These calculated values have been blurred a little, so none is exact

monoclinic HfO2, In in place of one Hf atom next to Ta at a Hf site by approximate HSE06 → binding energy (positive if they attract) (between neutral defects) 4.36 eV